Surrogate-model predictions

| Compound | Space group | System | Functional | Result |
|---|---|---|---|---|
| zinc-blende GaAs | F-43m | As on Ga's site next to Be on Ga's site | estimated HSE06 | binding energy (positive if they attract) (As_Ga(+1) + Be_Ga(-1) → As_Ga–Be_Ga(0)) 0.3 eV |
| HfO2 | Pca21 | Lu on Hf's site next to Zr on Hf's site | surrogate HSE06 | binding energy (positive if they attract) (Lu_Hf(-1) + Zr_Hf(0) → Lu_Hf–Zr_Hf(-1)) 0 eV |
| GaN | - | Ta–Na defect pair (TaGa–NaGa) | surrogate HSE06 | binding energy (positive if they attract) (between neutral defects) 5.91 eV |
| α-quartz SiO2 | P3221 | Se on O's site next to interstitial F | ML-estimated HSE06 | binding energy (positive if they attract) (Fermi level at the valence band's top) 2.41 eV |
| bixbyite In2O3 | Ia-3 | Al on In's site next to Cl on O's site | ML-predicted HSE06 | binding energy (positive if they attract) (Al_In(0) + Cl_O(+1) → Al_In–Cl_O(+1)) 0.38 eV |
| 4H-CSi | - | Cr–Ge defect pair (Cr_{i}–Ge_{Si}) | estimated HSE06 | binding energy (positive if they attract) (Ge_Si(0) + Cr_i(-1) → Ge_Si–Cr_i(-1)) -0.02 eV |